Machine-learned estimates follow: all values approximate what the named method would give, and none is a calculation or measurement. Some random noise has been added.

Modelling the complex formed by an O vacancy and a Zn interstitial in anatase titanium(IV) oxide with ML-estimated HSE, one finds that the E_bind (> 0 is attractive) for neutral pair from neutral constituents is 0.4 eV.
For a system consisting of a La(Si)-W(i) pair in diamond cubic Si, the ML-estimated HSE binding energy of the complex for neutral defects (energy released on pairing) is 2.4 eV.
With ML-estimated r²SCAN, the best-site segregation energy for the iridium/silicon(111) heterointerface hosting the Li_i defect (remark: an idealized interface) is -1.0 eV.
Here the relaxed separation energy per unit area for iridium(111) in contact with quartz-structured germanium dioxide (0001) across an interface containing 2.4 atoms/nm² of O (remark: this method failed a lab check: a work of adhesion's change between two substrates) is given by ML-estimated r2SCAN+rVV10 as 0.4 J/m2.
The entry for the Zr₂Rh (relaxed from COD 1524522)/germanium(111) interface with In on a host lattice site (remark: an idealized interface) records the ML-estimated r²SCAN interfacial segregation energy as about -0.6 eV.
Note that the ML-estimated r²SCAN dopant segregation energy for one Al atom in place of a host Si atom at the buried interface of Hf₂Ga (relaxed from COD 1524524)-covered SiGe(001) (remark: an idealized interface) is -0.50 eV.
ML-estimated HSE puts the E_bind (neutral defects, > 0 is attractive) for interstitial Mo next to interstitial Ru in diamond cubic Si (Fd-3m) at 0.9 eV.
Going by ML-estimated r²SCAN, the bulk-to-interface segregation energy for a substitutional N atom at the silicon(001) face beneath a layer of niobium digermanide (remark: an idealized interface) should be -2.5 eV.
